Machine-learning estimates, not calculations

At the ML-r2SCAN+rVV10 level, Pm-3m PrMg(100) on P21/m Bi2In4S9(100) (remark: this method failed a lab check: work of separation) shows a work of separation of 2.4 J/m².